Surrogate-model predictions

compound & symmetry & case & theory & result \\
\hline
w-AlN & - & single C interstitial as a nearest neighbour of Mg on the Al sublattice & ML-estimated HSE06 & reaction energy gain for Mg_Al(-1) + C_i(-1) → Mg_Al–C_i(-2) -0.13 eV \\
alpha-Al2O3 & R-3c & Fe at a site normally held by Al next to substitutional Ca on the Al site & estimated HSE06 & binding energy of the pair in charge state +1 0.87 eV \\
monoclinic ZrO2 & - & one S atom in place of a host O atom with a single O interstitial as its nearest neighbour & ML-predicted HSE06 & defect-pair binding energy for S_O(0) + O_i(-2) → S_O–O_i(-2) 0.47 eV \\
β-Ga2O3 & - & complex of Nb at a site normally held by Ga and the C_i defect at nearest-neighbour separation & surrogate HSE06 & charge-neutral pair binding energy 0.76 eV \\
HfZrO4 & Pc & single La atom replacing Hf directly beside substitutional C on the Hf site, an ordered alloy & ML-predicted HSE06 & complex binding energy for total charge +1 1.17 eV \\
monoclinic HfO2 & - & extra N atom between lattice sites and a single Ba atom replacing Hf on neighbouring sites & ML-estimated HSE06 & E_B (neutral) 3.23 eV \\
SiGe, ordered as zinc blende (the real alloy is random) & - & interstitial N atom next to F at an interstitial site & ML-predicted HSE06 & charge-conserving binding energy for F_i(+1) + N_i(-1) → F_i–N_i(0) 1.37 eV \\
zircon-type HfSiO4 & - & nearest-neighbour pair of substitutional Sc on the Si site and the B_Hf substitutional defect & estimated HSE06 & complex binding energy, B_Hf(+1) + Sc_Si(0) → B_Hf–Sc_Si(+1) 1.92 eV \\
3C-SiC & - & substitutional Cl on the Si site in the first coordination shell of a single C atom replacing Si & ML-HSE06 & complex binding energy for total charge 0 0.88 eV \\
beta-Si3N4 & P63/m & C interstitial beside Zn in place of one Si atom & ML-HSE06 & defect-pair binding energy for Zn_Si(-2) + C_i(-2) → Zn_Si–C_i(-4) -1.48 eV \\
cubic InP & F-43m & S_P-F_i pair & surrogate HSE06 & binding energy (positive if they attract) (S_P(+1) + F_i(-1) → S_P–F_i(0)) 0.49 eV \\
MgO & Fm-3m & Ba on Mg's site next to Sc on Mg's site & ML-estimated HSE06 & defect-pair binding energy for Ba_Mg(+1) + Sc_Mg(+1) → Ba_Mg–Sc_Mg(+2) -0.24 eV \\
2H-WSe2 & P63/mmc & Mg on the W sublattice as a nearest neighbour of one La atom in place of a host W atom & estimated HSE06 & association energy for La_W(-1) + Mg_W(-1) → La_W–Mg_W(-2) 0.74 eV \\
bixbyite Sc2O3 & - & first-neighbour pair formed by a single Ca atom replacing Sc and C substituting for O & ML-HSE06 & binding energy of the neutral pair 3.01 eV \\
tetragonal SrTiO3 & I4/mcm & Sn on Sr's site next to interstitial Cu & estimated HSE06 & binding energy with pair and constituents neutral 0.36 eV \\
low quartz (SiO2) & - & Li_i interstitial beside a P_O substitution & surrogate HSE06 & binding energy evaluated at the valence band's top -1.48 eV \\